Crystal & Symmetry & Case & Theory & Remark & Result \\
\hline
orthorhombic SrNd2BeO5 & Pna2_1, no. 33 & - & ML-GW (G₀W₀@r2SCAN) & 4f levels left out & estimated bandgap 6.1 eV \\
amorphous silicon phosphorus oxynitride (Si0.65P0.35O0.955N0.813) & - & - & ML-r2SCAN+rVV10 & a learned potential made the glass & ΔE_form -1.8 eV/atom \\
Bi2Te3 monolayer in contact with Ru(0001) & - & - & ML-r2SCAN+rVV10 with HSE06 band edges & this method failed a lab check & electron Schottky barrier -0.7 eV \\
Sr3Al9Sb2As & Fmm2 & - & ML-r2SCAN & - & ΔEf -0.4 eV/atom \\
In0.25Al0.0625Ga0.6875As0.5P0.5/Al0.25Ga0.75As interface on a (001) InP substrate & - & - & ML-HSE06 + spin-orbit coupling & this method failed a lab check & valence band discontinuity ΔEv (positive if higher in the first layer) -0.1 eV \\
BeZn15Nb8N24 & P1 & - & ML-r2SCANh & - & ΔEf -0.7 eV/atom \\
WSSe monolayer (Se side down) in contact with In(001) & - & - & ML-r2SCAN+rVV10 & - & unrelaxed work of separation W_sep 0.4 J m-2 \\
monoclinic CsCu2NbTe4 & C2, no. 5 & neutral V_Te, μ_Te at the Te-rich limit & ML-r2SCAN+rVV10 & - & defect formation enthalpy ΔHf 3.2 eV \\